Neural-network predictions for real and hypothetical materials:

- cubic MoSI(100) surface (No. 216): ML-DFT (r2SCAN) ionization energy 5.07 eV
- triclinic Ni₇Sc₂O₁₀(1-21) surface (No. 2): ML-r2SCAN+U ionization energy 5.04 eV